Estimates for ideal, clean interfaces

According to ML-predicted r2SCAN+rVV10, trigonal Ti₂O(0001) on cubic ZnFe₂O₄(111) (remark: this method failed a lab check: work of separation) has a work of separation of 3.99 J m-2.
According to ML-predicted r2SCAN+rVV10, TiO₂(110) (P4₂/mnm) on trigonal MgAl₂C₂(0001) has a work of separation of 1.12 J m-2.